These calculated values have been blurred a little, so none is exact

Within approximate HSE06, an oxygen divacancy in θ-Al2O3 (remark: v_O–v_O(+4) has rearranged away from the named sites; v_O–v_O(+4) may not be converged) is found to have a trap level E_t − E_v (+4/+2) of 2.24 eV.
The complex formed by a N-for-O substitution and a Sc-for-Hf substitution in ferroelectric orthorhombic HfO2 was studied in approximate HSE06, where its association energy for E_F = E_v + E_g/2 (energy released on pairing) equals -0.1 eV.